CrWO4 (Pc) / ML-r²SCAN, quasi-harmonic to first order / mean linear thermal expansion coefficient at 300 K from r2SCAN: 4.1 10⁻⁶/K